Output of a DFT surrogate (not first-principles results)

ML PdS2 supported on Ta2Se
functional: ML-r2SCAN+rVV10
unrelaxed work of adhesion: 0.33 J/m^2

ML BiOI supported on VS2
functional: ML-r2SCAN+rVV10
unrelaxed work of adhesion: 0.26 J/m^2

ML HfS2 supported on ZrTe2
functional: ML-r2SCAN+rVV10
unrelaxed work of adhesion: 0.23 J/m^2

ML PbI2 supported on TiC (100)
functional: ML-r2SCAN+rVV10
unrelaxed work of adhesion: 0.28 J/m^2

monolayer GaTe on Pb(111)
functional: ML-r2SCAN+rVV10
unrelaxed work of adhesion: 0.33 J/m^2

ML PdSe2 supported on Ir (110)
functional: ML-r2SCAN+rVV10
unrelaxed work of adhesion: 3.27 J/m^2

monolayer GaSe on Ru(10-11)
functional: ML-r2SCAN+rVV10
unrelaxed work of adhesion: 1.23 J/m^2

monolayer GeS on graphite
functional: ML-r2SCAN+rVV10
unrelaxed work of adhesion: 0.33 J/m^2

ML WSSe (Se side down) supported on Al (111)
functional: ML-r2SCAN+rVV10
unrelaxed work of adhesion: 0.38 J/m^2

monolayer GeSe on NiSi2(110)
functional: ML-r2SCAN+rVV10
unrelaxed work of adhesion: 0.72 J/m^2

ML TiS3 supported on Zn (10-10)
functional: ML-r2SCAN+rVV10
unrelaxed work of adhesion: 0.45 J/m^2

ML PtSe2 supported on Sb (01-12)
functional: ML-r2SCAN+rVV10
unrelaxed work of adhesion: 0.39 J/m^2

monolayer α-In2Se3 (tetrahedral In down) on NbN(100)
functional: ML-r2SCAN+rVV10
unrelaxed work of adhesion: 1.47 J/m^2

ML MoSSe (Se side down) supported on NbSe2
functional: ML-r2SCAN+rVV10
unrelaxed work of adhesion: 0.32 J/m^2

ML SnSe2 supported on Al (111)
functional: ML-r2SCAN+rVV10
unrelaxed work of adhesion: 4.88 J/m^2

ML GaS supported on Ta2Se
functional: ML-r2SCAN+rVV10
unrelaxed work of adhesion: 0.28 J/m^2

ML BiOBr supported on Ni (100)
functional: ML-r2SCAN+rVV10
unrelaxed work of adhesion: 0.70 J/m^2

ML SnO supported on Cu3Au (111)
functional: ML-r2SCAN+rVV10
unrelaxed work of adhesion: 1.19 J/m^2

ML InSe supported on Rh (100)
functional: ML-r2SCAN+rVV10
unrelaxed work of adhesion: 1.89 J/m^2

ML PtTe2 supported on Sc (0001)
functional: ML-r2SCAN+rVV10
unrelaxed work of adhesion: 2.25 J/m^2

ML SnS supported on VTe2
functional: ML-r2SCAN+rVV10
unrelaxed work of adhesion: 0.35 J/m^2

ML antimonene supported on TiSe2
functional: ML-r2SCAN+rVV10
unrelaxed work of adhesion: 0.26 J/m^2

ML MoSe2 supported on Rh (111)
functional: ML-r2SCAN+rVV10
unrelaxed work of adhesion: 1.45 J/m^2

ML GaSe supported on TiN (110)
functional: ML-r2SCAN+rVV10
unrelaxed work of adhesion: 1.57 J/m^2